Machine-learning estimates, not calculations

formula	functional	remark	result
film of Nb3Pt(110) on TcP3(100)	surrogate r2SCAN+rVV10	this method failed a lab check: work of separation	ideal work of separation (W_sep) 3.68 J/m^2
film of NiCl2(0001) on SnF4(001)	surrogate r2SCAN+rVV10	-	ideal work of separation (W_sep) 0.14 J/m^2
film of In4Se3(010) on GaSb(100)	surrogate r2SCAN+rVV10	-	ideal work of separation (W_sep) 0.33 J/m^2
film of TaNi2(001) on NdPdBi(100)	surrogate r2SCAN+rVV10	this method failed a lab check: work of separation	ideal work of separation (W_sep) 2.63 J/m^2
film of NaYS2(0001) on triclinic HfZrO4(101) [baddeleyite (-101)]	surrogate r2SCAN+rVV10	-	ideal work of separation (W_sep) 0.6 J/m^2
Pm-3m Ni3Ge(110) on P31c Ge3N4(10-10)	surrogate r2SCAN+rVV10	this method failed a lab check: work of separation	ideal work of separation (W_sep) 3.03 J/m^2
film of ErMg(110) on Rb2TeCl6(100)	surrogate r2SCAN+rVV10	this method failed a lab check: work of separation	ideal work of separation (W_sep) 1.07 J/m^2
P63/mmc Mg(0001) on P4/nmm PrSF(001)	surrogate r2SCAN+rVV10	this method failed a lab check: work of separation	ideal work of separation (W_sep) 0.68 J/m^2
film of bcc W(100) on YbIn(100)	surrogate r2SCAN+rVV10	-	ideal work of separation (W_sep) 3.43 J/m^2
film of AuSn(0001) on Cu3Au(100)	surrogate r2SCAN+rVV10	-	ideal work of separation (W_sep) 2.62 J/m^2
LaScO3(001) covered by Co(0001)	surrogate r2SCAN+rVV10	this method failed a lab check: a work of adhesion's change between two substrates	separation work 1.54 J/m^2
film of SrPd5(11-21) on CdGeAs2(110)	surrogate r2SCAN+rVV10	this method failed a lab check: work of separation	ideal work of separation (W_sep) 2.22 J/m^2
film of KLaO2(0001) on CsICl2(11-20)	surrogate r2SCAN+rVV10	-	ideal work of separation (W_sep) 0.49 J/m^2
CaMoO4(112) covered by CuAu(101)	surrogate r2SCAN+rVV10	this method failed a lab check: a work of adhesion's change between two substrates	separation work 0.55 J/m^2
P4/nmm TaMoN(001) on Pm-3m HfRu(111)	surrogate r2SCAN+rVV10	-	ideal work of separation (W_sep) 2.98 J/m^2
film of BaS3(001) on ZnO2H2(001)	surrogate r2SCAN+rVV10	-	ideal work of separation (W_sep) 0.8 J/m^2
film of Ba3MgNb2O9(11-20) on cubic ZrO2(110)	surrogate r2SCAN+rVV10	-	ideal work of separation (W_sep) 1.41 J/m^2
C54-type TiSi2(010) covered by Bi(0001)	surrogate r2SCAN+rVV10	this method has passed no lab check, and failed one on pairs that react	separation work 0.93 J/m^2
R-3m AgScO2(0001) on P4/nmm SrHBr(001)	surrogate r2SCAN+rVV10	-	ideal work of separation (W_sep) 0.47 J/m^2
film of Pd3B(010) on Pd2Si(0001)	surrogate r2SCAN+rVV10	-	ideal work of separation (W_sep) 2.99 J/m^2
film of Ti2AlC(0001) on KO(111)	surrogate r2SCAN+rVV10	this method failed a lab check: work of separation	ideal work of separation (W_sep) 0.44 J/m^2
film of Nb2C(201) on CaAg(010)	surrogate r2SCAN+rVV10	-	ideal work of separation (W_sep) 2.06 J/m^2
film of CoGe(110) on ScB2(11-20)	surrogate r2SCAN+rVV10	-	ideal work of separation (W_sep) 3.85 J/m^2
P21/c MoO2(010) on P4/mmm BaNb4O6(001)	surrogate r2SCAN+rVV10	-	ideal work of separation (W_sep) 1.49 J/m^2
film of PrHg(110) on Cr3C(011)	surrogate r2SCAN+rVV10	-	ideal work of separation (W_sep) 3.07 J/m^2
film of NdMg2(110) on Mo3B2(201)	surrogate r2SCAN+rVV10	-	ideal work of separation (W_sep) 3.16 J/m^2
B-terminated MgB2(0001) covered by Re(0001)	surrogate r2SCAN+rVV10	this method has passed no lab check, and failed one on pairs that react	separation work 6.03 J/m^2
film of MgB2(10-11) on Co2FeAl(110)	surrogate r2SCAN+rVV10	-	ideal work of separation (W_sep) 3.23 J/m^2
film of KAgO(110) on GdTaO4(010)	surrogate r2SCAN+rVV10	-	ideal work of separation (W_sep) 0.52 J/m^2
film of Ag(111) on SrHg(110)	surrogate r2SCAN+rVV10	-	ideal work of separation (W_sep) 1.66 J/m^2
film of Pt(100) on InGaAs2(100) [zincblende (110)]	surrogate r2SCAN+rVV10	this method failed a lab check: work of separation	ideal work of separation (W_sep) 3.05 J/m^2
film of Ti(10-11) on ThNiSn(110)	surrogate r2SCAN+rVV10	this method failed a lab check: work of separation	ideal work of separation (W_sep) 2.92 J/m^2